{"formula": "InCdAsTe(101̄1) surface", "sg": "R3m", "xc": "an ML model of the study of adsorption in HSE06+D4 (starting from r2SCAN+rVV10's structures)", "O adsorption energy (HSE06+D4) [eV]": 1.40}
{"formula": "TaOI₃", "sg": "P1̄", "xc": "ML-DFT-HSE06", "estimated E_g [eV]": 1.96}
{"formula": "BeZnSi2P4", "sg": "I-4", "xc": "ML-r2SCANh", "remark": "without LO-TO splitting", "maximum zone-center phonon frequency (no LO-TO splitting) [1/cm]": 564}
{"formula": "HfBeMgO₄", "sg": "Pnma", "xc": "ML-r2SCAN, quasi-harmonic to first order", "average linear CTE at 300 K (r2SCAN) [ppm/K]": 7.3}
{"formula": "La2NiRhBi4", "sg": "P-4m2", "xc": "ML-r2SCAN+rVV10", "G [GPa]": 27.4}
{"formula": "SnSc₆P₂S₃", "sg": "C2/m", "case": "Va_S[0] center, sulfur-rich environment", "xc": "ML-DFT-r2SCAN", "formation energy E_f [eV]": 4.59}
{"formula": "Au (111) on an Al-terminated 211 MAX-structured V₂AlC (0001) substrate", "xc": "ML-r2SCAN+rVV10", "remark": "this method failed a lab check", "interfacial cleavage energy [J m-2]": 3.06}
{"formula": "a-SiO₂/a-HfO₂ heterostructure with a ternary oxide interlayer of 75 cation% La and 25 cation% Ti", "xc": "ML-DFT-r2SCAN", "remark": "a learned potential made the glass; this method failed a lab check; the HfO2 is largely crystalline", "shift in threshold voltage [V]": -0.496}
{"formula": "CdMgO₂", "sg": "C2/m", "xc": "ML-DFT-r2SCAN", "effective hole mass [m_e]": 1.32}
{"formula": "CuAu(101) on Ti2N(110) (anti-rutile structure)", "xc": "ML-r2SCAN+rVV10", "remark": "this method failed a lab check", "interfacial cleavage energy [J m-2]": 3.18}
{"formula": "amorphous La47Ti31Zr22 oxide", "xc": "ML-r2SCAN+rVV10", "remark": "a learned potential made the glass", "formation energy [eV per atom]": -3.65}
{"formula": "PbK₄Se₄(100) surface", "sg": "Pnma", "xc": "ML-r2SCAN+rVV10", "specific surface energy [J m-2]": 0.29}